# Neural-network predictions for real and hypothetical materials (not simulated directly)

ML-r²SCAN run on CuMg2F6 [#58] finished: polaron mass for electrons = 12.7 m_0